Estimated by a model fitted to DFT

surrogate HSE06 gives Ba on Al's site next to Ga on Al's site in alpha-Al2O3 (remark: shallow levels aren't counted) a +2/+1 transition level relative to the CBM (downward) of 7.74 eV.
ML-HSE06 gives the first-neighbour pair formed by the Na interstitial and the Ti-on-Hf substitution in monoclinic HfO2 in P21/c a binding energy when E_F lies at the host's own trapped hole's level of 0.31 eV.
estimated HSE06 predicts that the Ni interstitial immediately neighbouring a single As atom replacing In in zinc-blende InP in F-43m has a complex binding energy for total charge +2 of 0.24 eV.
estimated HSE06 gives chlorine replacing a carbon atom paired with lutetium at a silicon site in 4H-SiC a binding energy (positive if they attract) (between neutral defects) of 3.23 eV.
ML-r2SCAN gives the Fe_Ni–V_Ni complex in NiSi2 in Fm-3m (fluorite-type) a migration barrier of 3.88 eV.
surrogate HSE06 gives the W_In-W_In complex in c-In2O3 (remark: shallow levels aren't counted) a transition level above valence band (+6/+5) of 1.84 eV.
ML-HSE06 predicts that a copper interstitial beside substitutional gallium on the magnesium sublattice in rock-salt MgO (remark: shallow levels aren't counted) has a (0/-2) level measured from the valence band maximum of 6.25 eV.
ML-predicted HSE06 gives a nearest-neighbor pair of a K atom at an interstitial site and a Ca atom occupying a Zr site in monoclinic ZrO2 a neutral complex dissociation energy of 4.02 eV.
ML-predicted HSE06 predicts that Pt interstitial carrying total charge +2 in BeO (wurtzite) has a long-range migration barrier of 1.77 eV.
ML-estimated HSE06 gives O on Zn's site next to Si on Ga's site in InGaZnO4 in P2/m (an ordered alloy) a binding energy (positive if they attract) (Fermi level at the valence band's top) of -0.24 eV.
estimated HSE06 gives K on Al's site next to Li on Al's site in wurtzite AlN a binding energy of the +1 complex of 2.22 eV.
surrogate HSE06 predicts that B on the Ge sublattice adjacent to a single F interstitial in germanium has a binding energy (attraction positive) for B_Ge(-1) + F_i(+1) → B_Ge–F_i(0) of 0.72 eV.
ML-r2SCAN gives the S_Te-V_Te pair carrying total charge -2 in zinc-blende CdTe a long-range migration barrier of 1.87 eV.
estimated HSE06 gives substitutional Al on the C sublattice paired with an O_i interstitial in cubic diamond (C) a neutral-state association energy of 2.07 eV.
estimated HSE06 gives a complex of a C atom at an interstitial site and interstitial Fe in wurtzite GaN in P63mc a fixed-charge binding energy (q = -1) of 1.45 eV.
ML-predicted HSE06 predicts that the Cd_La-Mn_i pair in A-La2O3 has a binding energy (positive if they attract) (Cd_La(-1) + Mn_i(+3) → Cd_La–Mn_i(+2)) of 1.39 eV.
ML-estimated HSE06 predicts that a single Br atom replacing O and the Si monovacancy side by side in α-quartz SiO2 in P3221 has a neutral complex dissociation energy of 8.62 eV.
surrogate HSE06 gives the Ag_Si substitutional defect and Sn occupying one Si site on neighbouring sites in diamond cubic Si an association energy for Ag_Si(+1) + Sn_Si(0) → Ag_Si–Sn_Si(+1) of 0.34 eV.
estimated HSE06 gives Mn at a Si site paired with substitutional Y on the Zr sublattice in zircon, ZrSiO4 a neutral-state association energy of 1.97 eV.
ML-r2SCAN gives the Br interstitial, q = -1 in SnO (tetragonal) a migration energy of 0.24 eV.
ML-estimated r2SCAN gives Na migration by the vacancy mechanism in Ga2O3 in C2/m (β-phase, on Ga's site, paired with a vacancy of Ga, charge -5) an energy barrier for diffusion (excluding formation) of 1.97 eV.
surrogate HSE06 gives Zr at a site normally held by Si and the Mg-on-Si substitution side by side in beta-Si3N4 a binding energy of the pair in charge state -2 of 0.06 eV.
ML-predicted HSE06 gives Ca substituting for Ti with substitutional Al on the Ti site as its nearest neighbour in anatase TiO2 a binding energy of the pair in charge state 0 of 0.75 eV.
ML-estimated r2SCAN gives Mo on Sn moving with a neighbouring V_Sn, q = -2 in SnO2 (rutile) a migration barrier of 3.78 eV.
ML-estimated r2SCAN gives Cu on interstitial sites [0] in MoS2 in P63/mmc (bulk 2H) a migration barrier of 0.58 eV.
estimated HSE06 gives silicon-site antimony paired with germanium-site vanadium in zinc-blende SiGe in F-43m (compositionally ordered alloy) (remark: shallow levels aren't counted) a trap level Et − Ev (+2/0) of 0.13 eV.
ML-HSE06 gives a complex of a Li atom occupying a Ge site and a N atom at an interstitial site in argutite (GeO2) (remark: shallow levels aren't counted) a position of the +2/+1 level above the VBM of 0.67 eV.
ML-HSE06 predicts that the C_S-Mn_i pair in 2H-WS2 has a binding energy of the 0 complex of 2.2 eV.
ML-HSE06 gives the Zn vacancy and substitutional N on the S site side by side in zinc-blende ZnS a defect-pair binding energy for N_S(+1) + v_Zn(+1) → N_S–v_Zn(+2) of 1.76 eV.
surrogate HSE06 predicts that vacancy-mediated C diffusion in ZnSe in F-43m (zinc-blende, on Se's site, paired with a vacancy of Se, charge -2) has a migration barrier of 2.47 eV.
ML-HSE06 gives a single Be atom replacing Y and the F-on-O substitution on neighbouring sites in cubic Y2O3 in Ia-3 a fixed-charge binding energy for Be_Y(0) + F_O(+1) → Be_Y–F_O(+1) of 0.65 eV.
ML-estimated HSE06 predicts that Ti on the Si site paired with a V_N vacancy in sinoite (Si2N2O) (remark: shallow levels aren't counted) has a transition level for +3/+1 relative to the VBM of 0.16 eV.